Estimated by a model fitted to DFT

rhombohedral LaAlO3 (space group R-3c), single Cl atom replacing O with interstitial H as its nearest neighbour
functional: ML-HSE06
energy released by the reaction Cl_O(+1) + H_i(+1) → Cl_O–H_i(+2): 0.15 eV

ZnSe (space group F-43m), mobile interstitial Y in the +1 charge state, zinc-blende
functional: ML-r2SCAN
migration barrier: 1.19 eV

ferroelectric orthorhombic hafnia, defect pair of Hf-site La and the vanadium interstitial
functional: surrogate HSE06 hybrid DFT
binding energy of the complex (La(Hf)′ + vanadium(i)^{•} -> (La(Hf)-vanadium(i))^{×}, positive = bound): 0.52 eV

wurtzite AlN (space group P63mc), W at an Al site beside substitutional Mg on the Al sublattice
functional: surrogate HSE06
equilibrium binding energy at the valence band's top: 0.79 eV